Values estimated by a neural network (not simulated directly):

ML-r²SCAN, quasi-harmonic to first order predicts that AuThGe<sub>2</sub> in No. 71 has a mean linear thermal expansion coefficient at 300 K from r2SCAN of 12.5 10⁻⁶/K.